Machine-learning estimates (not first-principles results)

We ran ML-r2SCAN0 on trifluorosulfonium tetrafluoroborate ((SF<sub>3</sub>)(BF<sub>4</sub>)) (space group No. 198) and found that its static dielectric constant is 3.96. We ran ML-DFT (r2SCAN) on CuMgAuO<sub>4</sub> (space group No. 2) and found that its static dielectric constant is 10.8. We ran ML-DFT (r2SCAN) on Sc<sub>3</sub>AsO<sub>7</sub> (space group No. 20) and found that its static dielectric constant is 21.8. When Ba<sub>4</sub>ZnSbO<sub>8</sub> (space group No. 11) is calculated with ML-r2SCAN+U and HSE06, the static dielectric constant is 18.0. When Rb3TlBr4 (space group I4/mmm) is calculated with ML-HSEsol, the static dielectric constant is 7.9. When KBaFeWO<sub>5</sub>F (space group No. 44) is calculated with ML-r2SCAN+U and HSE06, the static dielectric constant is 17.2. We ran ML-r2SCANh on MgZnSe2 (space group I-42d) and found that its static dielectric constant is 7.7. When NaAsSe2 (space group R-3m) is calculated with ML-DFT (r2SCAN), the static dielectric constant is 95. We ran ML-r2SCAN+U and HSE06 on C26H27NO4 (space group P1) and found that its static dielectric constant is 3.62. We ran ML-r2SCAN and r2SCAN+rVV10 on ScGaCu<sub>4</sub>B<sub>2</sub>S<sub>8</sub> (space group No. 119) and found that its static dielectric constant is 9.5. We ran ML-r2SCAN0 on Rb2KBa2W2O8(AsO4) (space group P-1) and found that its static dielectric constant is 7.1. When MgV<sub>2</sub>S<sub>4</sub> (space group No. 44) is calculated with ML-DFT (r2SCAN), the static dielectric constant is 13.7. We ran ML-DFT (r2SCAN) on KSrGeS<sub>6</sub>O<sub>21</sub> (space group No. 38) and found that its static dielectric constant is 6.25. When SrAl<sub>2</sub>GeO<sub>6</sub> (space group No. 148) is calculated with ML-r2SCAN, with HSE06's ε∞, the static dielectric constant is 9.3. We ran ML-DFT (r2SCAN) on AuPO<sub>3</sub> (space group No. 14) and found that its static dielectric constant is 5.52. We ran ML-DFT (r2SCAN) on Tl<sub>2</sub>MnSnTe<sub>4</sub> (space group No. 121) and found that its static dielectric constant is 31.3.